cubic plutonium dodecaboride (space group Fm$\bar{3}$m, no. 225) / ML-r2SCAN (remark: without LO-TO splitting) / highest Γ-point phonon frequency 1077 cm^-1
Cu5MnGa6O13 (space group P-6m2) / ML-r²SCAN+U (remark: without LO-TO splitting) / highest Γ-point phonon frequency 760 cm^-1
hexagonal Rb$_{5}$RuP$_{2}$ (space group P6$_{3}$/mmc, no. 194) / ML-r²SCAN+rVV10 (remark: without LO-TO splitting) / highest Γ-point phonon frequency 409 cm^-1
triclinic ZnIn$_{2}$TeS$_{3}$ (space group P1, no. 1) / ML-r²SCAN+rVV10 (remark: without LO-TO splitting) / highest Γ-point phonon frequency 317 cm^-1